Estimated by a model fitted to DFT

ML-HSE06 predicts that the nearest-neighbour pair of Fe occupying one Al site and a single As atom replacing O in α-Al2O3 (remark: shallow levels aren't counted) has a ε(0/-1) referenced to the valence band edge of 3.8 eV. estimated HSE06 predicts that a complex of a Li atom occupying a W site and a missing S atom in bulk 2H-WS2 has a binding energy at E_F = mid-gap of 1.28 eV. ML-HSE06 gives a complex of substitutional Ta on the Ga sublattice and a Mn interstitial in cubic GaAs (remark: shallow levels aren't counted) a thermodynamic +1/0 level above the valence band of 0.98 eV. ML-predicted HSE06 gives a nearest-neighbor pair of As on the O site and Al replacing a Si atom in α-quartz SiO2 a binding energy for E_F pinned at the conduction band's bottom of -1.19 eV. surrogate HSE06 gives Mn on Ga's site next to Te on N's site in wurtzite GaN (remark: shallow levels aren't counted) a +1/0 transition level relative to the CBM (downward) of 1.64 eV. surrogate HSE06 predicts that interstitial Sr diffusion in GeO2 (space group P42/mnm) (rutile, charge +2) has a diffusion barrier of 1 eV. estimated HSE06 predicts that a manganese atom occupying a hafnium site beside carbon at an oxygen site in baddeleyite-type HfO2 has a binding energy (positive if they attract) (C_O(+3) + Mn_Hf(-1) → C_O–Mn_Hf(+2)) of 3.22 eV. surrogate r2SCAN predicts that the Fe_Si-V_Si pair [+1] in Si (diamond-cubic) has a rate-limiting migration barrier of 1.31 eV. ML-estimated HSE06 predicts that a nearest-neighbor pair of Na substituting for Zn and Ba in place of one Ga atom in InGaZnO4 (space group P2/m) (an ordered alloy) (remark: shallow levels aren't counted) has a position of the 0/-1 level above the VBM of 1.16 eV. surrogate hybrid DFT (HSE06) predicts that C on O's site next to interstitial vanadium (V, which isn't a vacancy) in wurtzite ZnO (space group P63mc) has a binding energy Eb for neutral defects (isolated defects minus complex) of 2.25 eV. ML-HSE06 predicts that the 1NN complex of an extra F atom between lattice sites with the S-on-O substitution in monoclinic ZrO2 (remark: shallow levels aren't counted) has a +6/+5 level below the conduction band minimum of 4.88 eV. estimated HSE06 gives the Na_Al-V_Al pair [-5] in wurtzite AlN a migration barrier of 2.5 eV. ML-predicted HSE06 gives a complex of a V_Ce vacancy and a F interstitial in ceria (CeO2) a binding energy of the pair in charge state -5 of 0.33 eV. surrogate HSE06 gives an Y_Ga substitution next to a Fe_i interstitial in β-Ga2O3 (remark: shallow levels aren't counted) a +1/0 thermodynamic level (from VBM) of 3.64 eV. ML-r2SCAN gives Cu on interstitial sites, q = +3 in anatase TiO2 a migration energy of 1.1 eV. ML-HSE06 predicts that substitutional Ga on the Se sublattice paired with substitutional In on the W sublattice in 2H-WSe2 (space group P63/mmc) (remark: shallow levels aren't counted) has a location of ε(0/-1) above the valence band edge of 0.5 eV. ML-estimated r2SCAN predicts that the 0 state of Ti_i in 3C-SiC has an activation energy for migration of 2.32 eV. ML-estimated HSE06 gives Ga on B's site next to interstitial Ni in bulk hexagonal BN a pair binding energy (Ga_B(0) + Ni_i(0) → Ga_B–Ni_i(0)) of 0.92 eV. ML-estimated HSE06 predicts that S migration by the interstitial mechanism in CaF2 (space group Fm-3m) (fluorite-type, charge -2) has a long-range migration barrier of 0.98 eV. ML-predicted HSE06 gives a complex of an oxygen vacancy and an iron atom at an interstitial site in HfZrO4 (space group Pc) (an ordered alloy) a complex binding energy, v_O(-1) + Fe_i(0) → v_O–Fe_i(-1) of 1.05 eV. ML-estimated r2SCAN predicts that O-site Te with an adjacent O vacancy in the 0 charge state in wurtzite BeO has a migration enthalpy of 5.44 eV. ML-HSE06 gives La replacing an O atom beside substitutional C on the O sublattice in A-La2O3 a fixed-charge binding energy (q = -1) of 2.07 eV. ML-estimated HSE06 gives La(i) in the +3 charge state in cuprite Cu2O a migration barrier of 0.86 eV. ML-estimated HSE06 gives the first-neighbour pair formed by F at an interstitial site and Cl at an interstitial site in cubic In2O3 (remark: shallow levels aren't counted) a transition level below conduction band (+1/0) of 2.01 eV. ML-predicted HSE06 predicts that a complex of substitutional In on the Zn sublattice and Sn at a Zn site in zinc-blende ZnSe has a binding energy (positive if they attract) (Fermi level at the valence band's top) of -0.62 eV.